{"compound": "Cs2Au2SnS4", "space_group": "P-1", "system": "S vacancy, in the growth that favours it most", "method": "ML-r²SCAN+rVV10 with HSE06 band edges", "remark": "further charges may be stable", "energy of defect formation with the Fermi level at the gap centre [eV]": 1.10}
{"compound": "tetragonal TaScZrSi", "space_group": "P4", "method": "ML-r2SCAN", "shear modulus [GPa]": 63}
{"compound": "tetragonal ordered ZnTe0.5Se0.5", "space_group": "P-4m2", "system": "substitutional aluminum on the zinc site", "method": "ML-r²SCAN+rVV10 with HSE06 band edges", "remark": "further charges may be stable", "donor level (+/0) above E_v [eV]": 1.96}
{"compound": "Au2SiSb", "space_group": "R-3m", "method": "ML-r2SCAN", "shear modulus [GPa]": 22.7}